Values estimated by a neural network for real and hypothetical materials (not calculations).

[ML-r2SCAN+rVV10 with HSE06 band edges] I4/mmm Bi2O2Se(112)/C2/m MgMoO4(110) junction: valence-band edge of Bi2O2Se above that of MgMoO4 = 2.60 eV
[ML-r2SCAN+rVV10 with HSE06 band edges] Fm-3m LiF(100)/R-3m RbLaS2(10-14) junction: valence-band edge of LiF above that of RbLaS2 = -4.47 eV
[ML-r2SCAN+rVV10 with HSE06 band edges] Fd-3m C(100)/Cmc21 BaMgF4(010) junction: valence-band edge of C above that of BaMgF4 = 3.59 eV
[ML-r2SCAN+rVV10 with HSE06 band edges] P-4m2 InGaAs2(100) [zincblende (110)]/Pnma GeSe(100) junction: valence-band edge of InGaAs2 above that of GeSe = 0.07 eV